Approximate values: calculated results with some random noise added.

The pairing energy (> 0 is attractive) for neutral pair from neutral constituents obtained with approximate HSE06 for Sn on Ga's site next to Zn on Ga's site in zinc-blende GaAs (F-43m) is 2.5 eV.
Question: For an oxygen–silicon divacancy (v_O–v_Si) in low quartz (SiO₂) (remark: v_O–v_Si(-2) may not be converged), what is the ε(-1/-2) − Ev in approximate HSE06? Answer: 4.08 eV.
Based on approximate HSE06, the E_mig along [0 1 0] for interstitial Sn (Snᵢ) diffusion in Al₂O₃ (C2/m, θ-phase, neutral charge state) is estimated at about 0.43 eV.
Method: approximate r²SCAN (VASP, relaxed); property: change in electron barrier height (ΔΦB,n); structure: In_Si at the a-Ti₀.₅₀Si₀.₅₀/Si contact (plane 3, site 2, 4 Si neighbours, sample 26); value: about 0.36 eV.
Q: What is the approximate r²SCAN migration energy for two-dimensional diffusion in the (0 0 1) plane for interstitial Zn (Znᵢ) diffusion in WS₂ (P6₃/mmc, bulk 2H, neutral charge state)? A: about 1.2 eV.
Modelling a LaOBr/HfSSe van der Waals heterostructure with approximate r²SCAN+rVV10 with HSE06 band edges, one finds that the ΔEc (top layer relative to the bottom layer) is 2.3 eV.
Checked the approximate r²SCAN upper bound on the 3D migration barrier for Mg migration by the vacancy mechanism in AlN (P63mc, wurtzite, on Al's site, paired with a vacancy of Al, charge -4) (remark: The guest and the vacancy have formal charges of one sign, so they may repel, and be kept together only by the definition) and got 3.0 eV.
Note that the approximate r²SCAN+rVV10 with HSE06 band edges ΔEc (film relative to the substrate) for SrBi₂Ta₂O₉(100) (Cmc2₁) on top of BaWO₄(001) (I4₁/a) is about -1.7 eV.
Within approximate HSE06 with spin–orbit coupling, the ΔEc (second layer relative to the first layer) for the Al₀.₁₈₇₅Ga₀.₈₁₂₅As₀.₈₁₂₅P₀.₁₈₇₅/ZnSe heterojunction, pseudomorphic on Ge(110) (remark: this method failed a lab check: barrier for electrons) comes to about -0.19 eV.
Within approximate r²SCAN (VASP, unrelaxed, k points: 2, spin: False), the change in electron barrier height (ΔΦB,n) for arsenic incorporated in the film on the silicon site surrounded by 4 cobalt and 2 silicon atoms (site 2) in sample 1 of silicon contacted with amorphous Co₀.₅₀Si₀.₅₀ comes to -0.11 eV.
Method: approximate HSE06; property: metastable Ec − ε(+2/+1); structure: a Hf–Hf defect pair (Hf_Al–Hf_Al) in rhombohedral LaAlO₃; value: about -0.24 eV.
In this work, the E_mig along [0 1 0] for vanadium migration by the interstitial mechanism in Al2O3 (C2/m, θ-phase, charge +2, unpaired electrons: 3) (remark: r2SCAN's barrier changed by +0.36 eV from the smaller supercell to the larger, so it may not be converged in the cell's size; By the program's test, r2SCAN's top is a crossing of two electronic states, and not a smooth saddle) at the approximate HSE06 level is 1.37 eV.
In the approximate r²SCAN description of C on O's site next to Ti on Hf's site in monoclinic HfO2 (P21/c), the metastable ε(-1/-2) − Ev is 2.01 eV.
Approximate r²SCAN+rVV10 with HSE06 band edges predicts the ΔEv (bottom layer relative to the top layer) for a MoS₂/MgPSe₃ van der Waals heterostructure (remark: this method failed a lab check: barrier for holes) to be about -0.10 eV.
